Surrogate-model predictions

surrogate r2SCAN+rVV10 predicts that the orthorhombic SrRuO3 (010)/rhombohedral Ni3S2 (10-11) interface has a W_sep of 1.9 J m-2.
surrogate r2SCAN+rVV10 gives the cubic Mo3Ga (110)/cubic CuI (110) interface (remark: this method failed a lab check: work of separation) a W_sep of 1.96 J m-2.
surrogate r2SCAN+rVV10 predicts that the skutterudite IrSb3 (110)/cubic MgSe2 (110) interface has a W_sep of 1.35 J m-2.
surrogate r2SCAN+rVV10 gives the hexagonal TiB2 (0001)/hexagonal Ru2B3 (10-11) interface a W_sep of 6.3 J m-2.
surrogate r2SCAN+rVV10 gives the tetragonal Mo5Ge3 (101)/trigonal SiO2 (10-10) interface (remark: this method failed a lab check: work of separation) a W_sep of 2.66 J m-2.
surrogate r2SCAN+rVV10 predicts that P6/mmm LaZn5(11-21) on Pm-3n Mo3Ga(110) has a W_sep of 3.49 J m-2.
surrogate r2SCAN+rVV10 gives the hexagonal Nb3Se4 (11-20)/orthorhombic W2C (101) interface a W_sep of 2.5 J m-2.
surrogate r2SCAN+rVV10 predicts that the orthorhombic GaO2H (100)/hexagonal Si3N4 (11-20) interface has a W_sep of 1.26 J m-2.